Estimates for ideal, clean interfaces

Crystal & Theory & Remark & Result \\
\hline
CuZn(110) on a HfSi(111) substrate & estimated r²SCAN+rVV10 & this method has passed no lab check, and failed one on pairs that react & ideal work of separation (W_sep) 2.64 J/m² \\
fcc Pb(100)/orthorhombic Ba2ZnBi2(010) junction & estimated r²SCAN+rVV10 & this method failed a lab check: work of separation & separation work 0.71 J/m² \\
Pm-3m Sc3InN(100) on R-3m Ti8C5(0001) & estimated r²SCAN+rVV10 & - & separation work 3.49 J/m² \\
tetragonal ZrSiSe(001)/HfO2(010) (Pbca) junction & estimated r²SCAN+rVV10 & this method failed a lab check: work of separation & separation work 1.11 J/m² \\
Pna21 MgSiN2(010) on Fm-3m CdF2(110) & estimated r²SCAN+rVV10 & - & separation work 1.55 J/m² \\
monoclinic TaSe3(10-1)/hexagonal InN(0001)A junction & estimated r²SCAN+rVV10 & this method failed a lab check: work of separation & separation work 0.77 J/m² \\
tetragonal AuI(001)/cubic Mg3NF3(100) junction & estimated r²SCAN+rVV10 & - & separation work 0.28 J/m² \\
cubic SrTl(110)/tetragonal NbPd3(112) junction & estimated r²SCAN+rVV10 & - & separation work 2.46 J/m² \\
orthorhombic ZrSi(010)/orthorhombic Ru5Si3(010) junction & estimated r²SCAN+rVV10 & - & separation work 3.96 J/m² \\
α-Ga(001)/hexagonal ScB2(10-11) junction & estimated r²SCAN+rVV10 & - & separation work 2.27 J/m² \\
α-Pt2Si(100)/hexagonal PdTe(10-10) junction & estimated r²SCAN+rVV10 & - & separation work 1.46 J/m² \\
Fm-3m Ag(110) on P63/mcm Sc5Ge3(10-11) & estimated r²SCAN+rVV10 & - & separation work 2.24 J/m² \\
Os(0001) on a Sn-terminated Ti2SnC(0001) substrate & estimated r²SCAN+rVV10 & this method has passed no lab check, and failed one on pairs that react & ideal work of separation (W_sep) 3.67 J/m² \\
cubic LuPd(111)/rock-salt PaAs(100) junction & estimated r²SCAN+rVV10 & - & separation work 2.23 J/m² \\
Fm-3m GdSb(100) on Pm-3m ScAl3(110) & estimated r²SCAN+rVV10 & - & separation work 1.58 J/m² \\
half-Heusler DyNiSb(110)/orthorhombic KAs(001) junction & estimated r²SCAN+rVV10 & - & separation work 0.88 J/m² \\
cubic HfC(100)/rhombohedral Y6WO12(11-20) junction & estimated r²SCAN+rVV10 & this method failed a lab check: work of separation & separation work 1.04 J/m² \\
tetragonal Ti5Te4(100)/trigonal ZrSe2(0001) junction & estimated r²SCAN+rVV10 & this method failed a lab check: work of separation & separation work 0.25 J/m² \\
P63/m Ti3Se4(10-10) on Pm-3m ScF3(110) & estimated r²SCAN+rVV10 & this method failed a lab check: work of separation & separation work 0.83 J/m² \\
orthorhombic Pd2B(010)/zircon-type HfSiO4(110) junction & estimated r²SCAN+rVV10 & this method failed a lab check: work of separation & separation work 1.11 J/m² \\
Pm-3m LaPb3(110) on I-4 Ti3Ge(110) & estimated r²SCAN+rVV10 & - & separation work 1.98 J/m² \\
rhombohedral Ni3Se2(01-12)/tetragonal CoPt(101) junction & estimated r²SCAN+rVV10 & - & separation work 1.82 J/m² \\
L12 NbRh3(110)/hexagonal Ti2AlC(0001) junction & estimated r²SCAN+rVV10 & - & separation work 5.42 J/m² \\
fcc Pd(111)/L12 VIr3(111) junction & estimated r²SCAN+rVV10 & - & separation work 4.88 J/m² \\
chalcopyrite CuBS2(101)/cubic LiCl(100) junction & estimated r²SCAN+rVV10 & - & separation work 0.38 J/m² \\
cubic V3Sn(100)/cubic Sc2O3(100) junction & estimated r²SCAN+rVV10 & this method failed a lab check: work of separation & separation work 1.93 J/m² \\
Imma BaAg2(011) on Fm-3m Al(111) & estimated r²SCAN+rVV10 & - & separation work 1.33 J/m² \\
tetragonal TiAl(101)/hexagonal Ti2AlC(0001) junction & estimated r²SCAN+rVV10 & - & separation work 4.06 J/m² \\
cubic YN(100)/trigonal GeO2(10-11) junction & estimated r²SCAN+rVV10 & - & separation work 1.83 J/m² \\
cubic Ti2C(111)/hexagonal SrPd5(10-10) junction & estimated r²SCAN+rVV10 & - & separation work 5.07 J/m² \\
hexagonal Mg(0001)/cubic GaSb(110) junction & estimated r²SCAN+rVV10 & this method failed a lab check: work of separation & separation work 0.95 J/m² \\
RuAl(110) on Nb-ended NbB2(0001) (aluminium diboride structure) & estimated r²SCAN+rVV10 & this method has passed no lab check, and failed one on pairs that react & ideal work of separation (W_sep) 5.2 J/m² \\